Estimated by a model fitted to DFT

Formula  Space group  Case  Functional  Result
SiC  F-43m  Ti in interstitial configuration, q = 0, 3C  ML-predicted r2SCAN  migration barrier 2.27 eV
BN  P63/mmc  Cl migration by the vacancy mechanism, hexagonal, on N's site, paired with a vacancy of N, charge -1  estimated r2SCAN  migration barrier 4.31 eV
Y2O3  -  Y-site Ti with an adjacent Y vacancy in charge state -3, bixbyite  estimated HSE06  migration barrier 2.65 eV
ZrO2  -  interstitial Al in the +1 charge state, monoclinic  ML-HSE06  hopping barrier for long-range diffusion 2.47 eV
Sc2O3  -  diffusing Hf interstitials [+2], bixbyite  ML-r2SCAN  activation energy for migration 2.11 eV
GaP  -  Si_P with a neighbouring V_P in the -1 charge state, zinc-blende  surrogate r2SCAN  hopping barrier for long-range diffusion 2.72 eV
orthorhombic NiSi  -  Ni-site H with an adjacent Ni vacancy  ML-estimated r2SCAN  migration barrier 1.46 eV
zinc-blende GaAs  -  interstitial O atom in charge state -2  surrogate r2SCAN  diffusion barrier 1.74 eV
BAs  F-43m  interstitial La, q = +1, zinc-blende  ML-estimated r2SCAN  rate-limiting migration barrier 1.68 eV
silicon  -  +1 state of the As_Si-V_Si pair  ML-HSE06  long-range migration barrier 1.1 eV
germanium  -  Ge-site Ti with an adjacent Ge vacancy in the 0 charge state  ML-estimated HSE06  diffusion barrier 1.27 eV
Si2N2O  -  Co interstitial, q = +3, orthorhombic  surrogate r2SCAN  migration barrier 0.69 eV
ZnS  F-43m  interstitial Ta diffusion, zinc-blende, charge +3  surrogate r2SCAN  kinetic barrier to long-range diffusion 1.38 eV
rutile TiO2  -  Ni(Ti) diffusing via V(Ti), q = -2  ML-predicted r2SCAN  rate-limiting migration barrier 1.85 eV
In2O3  -  vacancy-assisted As on O sites (with V_O) in charge state +1, bixbyite  estimated r2SCAN  rate-limiting migration barrier 2.21 eV
Cu2O  Pn-3m  zinc migration by the interstitial mechanism, cuprite, charge +2  ML-estimated r2SCAN  migration enthalpy 0.32 eV